To the reader: each result here is what a machine-learned model estimates the named functional would give, not a calculation or measurement. Some random noise has been added.

We consider a Fe_{Hf}-Ni_{i} pair in monoclinic HfO2 (P2_1/c), for which the ML-estimated HSE06 association energy for neutral pair from neutral constituents (positive means attraction) is 5.87 eV.
If ML-estimated HSE06 is used for Al on C's site next to interstitial W in C (Fd-3m), the resulting binding energy (neutral pair from neutral constituents, positive if bound) is 5.7 eV.
Note that the ML-estimated HSE06 complex binding energy (isolated defects minus complex) for neutral defects for the Ruᵢ–Moᵢ complex in α-tin monoxide is 1.1 eV.
For the complex binding energy (energy cost of separating the pair) for neutral pair from neutral constituents for Te on S's site next to interstitial S in zinc-blende ZnS (F-43m), the ML-estimated HSE06 value is 0.2 eV.
The ML-estimated HSE06 functional places the E_bind for neutral defects (energy cost of separating the pair) for a tin-on-gallium substitution neighboring a tellurium-on-phosphorus substitution in 3C-gallium phosphide at 0.3 eV.
For the ruthenium–cadmium complex (Ru_Zn–Cd_Zn) in ZnSe, the association energy (neutral defects, energy released on pairing) at the ML-estimated HSE06 level of theory is 1.0 eV.
[ML-estimated HSE06] The pair binding energy for a single In atom replacing W and an added Cl atom on top of the layer on neighbouring sites in 1L WSe$_{2}$ (remark: all defects neutral) is 0.93 eV.
In ML-estimated HSE06, the defect binding energy (pair and separate parts all uncharged, positive means bound) associated with the 1NN complex of Ca substituting for W with an added N atom on top of the layer in 1L WSe$_{2}$ is about 0.8 eV.
ML-estimated HSE06 predicts the binding energy (positive if they attract) (between neutral defects) for a complex of Ba replacing In and Sb replacing Zn in GaInO4Zn (P2/m, monoclinic, an ordered alloy) to be about 3.4 eV.
The predicted pair binding energy (energy released on pairing) for neutral pair from neutral constituents for Ta on Si's site next to interstitial Ti in 3C-SiC (F-43m), using ML-estimated HSE06, is 1.0 eV.
This section concerns 1L MoS$_{2}$ with Cl substituting for S sitting right next to an extra Pt atom on the monolayer, whose defect binding energy (pair and separate parts all uncharged, positive means bound) in ML-estimated HSE06 is 2.6 eV.
Based on ML-estimated HSE06, the complex binding energy for neutral pair from neutral constituents (positive means attraction) for a defect pair of vanadium at the In position and an interstitial Sc atom in InGaZnO4 (P2/m, monoclinic, an ordered alloy) is estimated at 0.5 eV.
Using ML-estimated HSE06, we find that the E_b for neutral defects (positive = bound) for Br on O's site next to Sn on Hf's site in monoclinic HfO2 (P21/c) is 1.1 eV.
What does ML-estimated HSE06 give for the binding energy Eb for neutral pair from neutral constituents (> 0 is attractive) of the (Sb_B–Si_N) defect complex in BN (boron nitride) (F-43m, #216)? 4.1 eV.
Estimated E_bind for neutral pair from neutral constituents (> 0 is attractive) for a defect pair of a chlorine interstitial and lithium at the zirconium position in baddeleyite (ZrO2) (ML-estimated HSE06): 2.88 eV.
Our ML-estimated HSE06 estimate of the complex binding energy (> 0 is attractive) for neutral defects for the Al-Ti pair (Al_Zn–Tiᵢ) in zinc-blende ZnS is 0.4 eV.
Next is the Fe<sub>i</sub>–Zn<sub>i</sub> complex in 4H-SiC, where ML-estimated HSE06 puts the E<sub>b</sub> (neutral pair from neutral constituents, positive = bound) at about 1.7 eV.
